Estimated by a model fitted to DFT

Compound	Symmetry	System	Method	Migration barrier [eV]
4H-SiC	#186	vacancy-mediated tungsten diffusion on the carbon sublattice, doubly negative	surrogate r2SCAN	3.91